Predictions of a model fitted to DFT

non-crystalline silicon strontium aluminum oxynitride (Si$_{0.57}$Sr$_{0.35}$Al$_{0.08}$O$_{1.469}$N$_{0.094}$) by ML-HSE06 (remark: a learned potential made the glass) -> estimated electronic gap counting tail states 4.81 eV
Cs$_2$AgBi (space group Cmcm, orthorhombic), (100) face by ML-r2SCAN+rVV10 -> ionisation energy 1.74 eV
La$_3$BiO$_6$ (space group C2/m, monoclinic) by ML-r2SCAN and HSE06 -> static dielectric constant ε$_0$ 35.0
SiPd40Zn7 (space group P-42m), (001) surface by ML-RPBE -> N adsorption energy (RPBE) 0.42 eV
Tl(0001) on Ga-ended Ti2GaC(0001) (211 MAX structure) by ML-r2SCAN+rVV10 (remark: this method failed a lab check) -> work of separation W$_{sep}$ 1.28 J m⁻²
ZrNi$_4$Pt (space group F-43m, cubic), neutral V$_\text{Ni}$, Ni-rich conditions by ML-r2SCAN -> formation energy 1.45 eV
Ta$_4$AsTe$_7$ (space group P-3m1, trigonal) by ML-r2SCAN+D4 -> estimated energy band gap 0.00 eV
BaHg2O2Cl2 (space group P4/mbm), Ba vacancy by ML-HSE06 (remark: further charges may be stable) -> acceptor level (0/-) above E$_v$ 0.63 eV
Hg$_{0.6875}$Cd$_{0.3125}$Se/Zn$_{0.8125}$Cd$_{0.1875}$Te heterojunction (substrate: GaSb(001)) by ML-HSE06 with spin–orbit coupling (remark: this method failed a lab check) -> valence band offset (Hg$_{0.6875}$Cd$_{0.3125}$Se relative to Zn$_{0.8125}$Cd$_{0.1875}$Te) -0.32 eV
Ca2Al3 (space group Cmcm), (101) surface by ML-r2SCAN+rVV10 -> surface formation energy 0.91 J m⁻²
Sc3Mn2CdIn3F18 (space group P-1) by ML-r2SCAN+U -> electron band mass 1.03 m_0
Zn$_4$In$_3$GaAs$_4$Te$_4$ (space group P1, triclinic), neutral V$_\text{In}$, In-rich conditions by ML-r2SCAN+rVV10 -> formation energy 3.20 eV